Approximate values: calculated results with some random noise added.

Note on PtS2 on HfS2 (remark: this method failed a lab check: barrier for holes): hole barrier from the lower sheet into the upper with approximate r²SCAN+rVV10 with HSE06 band edges is -0.25 eV.
According to approximate r²SCAN+rVV10 with HSE06 band edges, the hole barrier from the lower sheet into the upper for CH/AlOCl bilayer (remark: this method failed a lab check: barrier for holes) equals -3.55 eV.
The hole barrier from the lower sheet into the upper obtained with approximate r²SCAN+rVV10 with HSE06 band edges for MgBr$_2$/PbI$_2$ bilayer (remark: this method failed a lab check: barrier for holes) is about 1.73 eV.
Using approximate r²SCAN+rVV10 with HSE06 band edges, we find that the hole barrier from the lower sheet into the upper for PbO on Bi2Te2S (remark: this method failed a lab check: barrier for holes) is 0.05 eV.
The entry for Ca(OH)$_2$/PtTeS bilayer (remark: unreliable, as it has next to no gap; this method failed a lab check: barrier for holes) records the approximate r²SCAN+rVV10 with HSE06 band edges hole barrier from the lower sheet into the upper as about -0.17 eV.
If approximate r²SCAN+rVV10 with HSE06 band edges is used for In2Se3-oct/HfNI bilayer (remark: unreliable, as it has next to no gap; this method failed a lab check: barrier for holes), the resulting hole barrier from the lower sheet into the upper is about 0.80 eV.
For GaTe on BiI3 (remark: this method failed a lab check: barrier for holes), the approximate r²SCAN+rVV10 with HSE06 band edges hole barrier from the lower sheet into the upper is -1.44 eV.
Going by approximate r²SCAN+rVV10 with HSE06 band edges, the hole barrier from the lower sheet into the upper for ZrSeS/Mo$_{0.25}$W$_{0.75}$Te$_2$ bilayer (remark: unreliable, as it has next to no gap; this method failed a lab check: barrier for holes) should be 0.8 eV.
Note that the approximate r²SCAN+rVV10 with HSE06 band edges hole barrier from the lower sheet into the upper for Mo$_{0.25}$W$_{0.75}$S$_2$/In2Se3-oct bilayer (remark: this method failed a lab check: barrier for holes) is -1.06 eV.
For WTe$_2$/PtS$_2$ bilayer (remark: this method failed a lab check: barrier for holes), we find the approximate r²SCAN+rVV10 with HSE06 band edges hole barrier from the lower sheet into the upper to be about -2.83 eV.
Approximate r²SCAN+rVV10 with HSE06 band edges predicts the hole barrier from the lower sheet into the upper for BiTeBr/phosphorene bilayer (remark: unreliable, as it has next to no gap; this method failed a lab check: barrier for holes) to be about 1.4 eV.
The approximate r²SCAN+rVV10 with HSE06 band edges prediction for the hole barrier from the lower sheet into the upper of SiH/ZrS$_3$ bilayer (remark: this method failed a lab check: barrier for holes) is about -1.24 eV.
The hole barrier from the lower sheet into the upper that approximate r²SCAN+rVV10 with HSE06 band edges assigns to Mo$_{0.25}$W$_{0.75}$Se$_2$/MoSeTe bilayer (remark: this method failed a lab check: barrier for holes) is 0.8 eV.
Entry for InOCl on MoSSe (remark: this method failed a lab check: barrier for holes): approximate r²SCAN+rVV10 with HSE06 band edges hole barrier from the lower sheet into the upper = about 3.41 eV.
The approximate r²SCAN+rVV10 with HSE06 band edges data give the hole barrier from the lower sheet into the upper for GaS on MgAl2S4 (remark: this method failed a lab check: barrier for holes) as 1.08 eV.
